BaCu2Ni9 (space group P3) by ML-DFT (r2SCAN) => predicted bandgap 0.00 eV
Cu3O4Sn (space group P2/m, No. 10) by ML-r²SCAN+U and HSE06 => low-frequency dielectric constant 9.9
Ti7Sc4 (space group R-3m), (02-21) surface by ML-BEEF-vdW, on RPBE's structures => E_ads(O) from BEEF-vdW -3.71 eV
Ba2BiInTe5 (space group Cmc21), Sn on Te's site, in the growth that favours it most by ML-r²SCAN+rVV10 with HSE06 band edges (remark: further charges may be stable) => defect formation energy E^f for a mid-gap Fermi level 1.80 eV
PtRuW (0001) surface (space group R-3m, No. 166) by an ML model of the study of adsorption in HSE06+D4 (starting from r²SCAN's structures) => E_ads of HCOO (HSE06+D4) -0.60 eV
glassy hafnium-indium-silicon (39 at.% Hf, 26 at.% In and 35 at.% Si) by ML-DFT (r2SCAN) (remark: a learned potential made the glass) => ε(0) 19.1
Hf5N4Zn2 (space group P63/mmc, No. 194) by ML-DFT (r2SCAN) => electron-phonon resistivity at 300 K 56 uOhm cm
IrCuZn2 (space group P4/mmm), Cu and Zn on each other's sites, charge: 0 by ML-DFT (r2SCAN) => ΔE for site exchange of a nearby atom pair 0.20 eV
Al0.0625Ga0.9375As0.5625Sb0.4375/InxGa1−xP (x = 0.75) heterojunction (substrate: GaAs(001)) by ML-HSE06+SOC (remark: this method failed a lab check) => valence band discontinuity ΔEv (positive if higher in Al0.0625Ga0.9375As0.5625Sb0.4375) 0.93 eV
Gd2O4Sr (space group Pccn, No. 56) by ML-DFT (r2SCAN) => low-frequency dielectric constant 21.8
O8Sn2Te3 (space group P4/n, No. 85) by ML-DFT (r2SCAN) => isotopically pure average lattice thermal conductivity at 300 K (r2SCAN, BTE) 1.08 W m⁻¹ K⁻¹
Mn3Nd2Sb4Se12 (space group P-1, No. 2) by ML-DFT (r2SCAN) => hole effective mass mp* 1.61 m_e
germanium-antimony-selenium glass (4 at.% Ge, 29 at.% Sb and 67 at.% Se) by ML-r²SCAN+rVV10 (remark: a learned potential made the glass) => ρ 5.00 g/cc
Sr4HfInIr2O12 (space group P21) by ML-DFT (r2SCAN) => enthalpy of formation -2.40 eV per atom
Si24.2Sn5.5Ga4.4O65.9 glass by ML-r²SCAN+rVV10 (remark: a learned potential made the glass) => ρ 3.08 g/cc
Ir3Mg (11-1) surface (space group Imm2, No. 44) by ML-DFT (r2SCAN) => work function φ 4.58 eV